hexagonal LaAuSn [P6₃/mmc, #194], V_Au (q = 0) center, Au-rich chemical potentials | ML-r²SCAN | formation enthalpy 1.51 eV
tetragonal Ag₂NiSnS₄ [I-4, #82], V_Ag (q = 0) center, Ag-rich chemical potentials | ML-r2SCAN+rVV10 | formation enthalpy 0.92 eV
monoclinic MgMoO₄ [P2/c, #13], V_Mo (q = 0) center, Mo-rich chemical potentials | ML-r²SCAN | formation enthalpy 13.46 eV
monoclinic Na₂Pd₂US₄ [C2/m, #12], V_S (q = 0) center, S-rich chemical potentials | ML-r²SCAN | formation enthalpy 2.40 eV
Ca3Mg6Zn2Ru4 [P3m1], neutral Ca vacancy, Ca-rich | ML-r²SCAN | formation enthalpy 1.97 eV
rhombohedral LaNi₃Al₉ [R32, #155], V_Al (q = 0) center, Al-rich chemical potentials | ML-r²SCAN | formation enthalpy 2.35 eV
orthorhombic Pd₄CuTe [Cmcm, #63], V_Pd (q = 0) center, Pd-rich chemical potentials | ML-r²SCAN | formation enthalpy 0.41 eV
tetragonal HfCuSi₂ [P4/nmm, #129], V_Hf (q = 0) center, Hf-rich chemical potentials | ML-r²SCAN | formation enthalpy 4.57 eV
monoclinic C₂H₂N₄O₃ [P2₁/c, #14], V_C (q = 0) center, C-rich chemical potentials | ML-r²SCAN | formation enthalpy 1.12 eV
hexagonal Eu₂Co₁₂P₇ [P-6, #174], V_Co (q = 0) center, Co-rich chemical potentials | ML-r²SCAN | formation enthalpy 0.75 eV
hexagonal SrV₂O₆ [P-62m, #189], v_Sr (q = 0) center, Sr-rich chemical potentials | ML-r²SCAN | formation enthalpy 10.83 eV
orthorhombic Cu₃Se₂Te [Cmcm, #63], V_Cu (q = 0) center, Cu-rich chemical potentials | ML-r²SCAN | formation enthalpy 0.48 eV